Rough figures, taken from calculations and perturbed at random

crystal  symmetry  case  functional  remark  result
alpha-quartz silica  -  As incorporated on the Si sublattice complexed with Mg incorporated on the Si sublattice  approximate DFT-HSE06  the host may rearrange around As_Si–Mg_Si(+1); the host may rearrange around Mg_Si(0)  pairing energy ((As_Si-Mg_Si)^+1 from As_Si^+1 + Mg_Si^0, energy cost of separating the pair) 0.93 eV
β-silicon nitride  P63/m  Cr diffusing interstitially, q = +1, unpaired electrons: 5  approximate DFT-r2SCAN  -  energy barrier for migration along [0 0 1] 0.46 eV
4H-silicon carbide  -  Be incorporated on the Si sublattice complexed with vanadium incorporated on the Si sublattice  approximate DFT-HSE06  -  pairing energy ((Be_Si-vanadium_Si)^-2 from Be_Si^-2 + vanadium_Si^0, energy cost of separating the pair) 0.59 eV
polar orthorhombic hafnium oxide  Pca21  Ta incorporated on the Hf sublattice complexed with Zr incorporated on the Hf sublattice  approximate DFT-HSE06  -  (−1/0) thermodynamic transition level below the conduction band edge 1.04 eV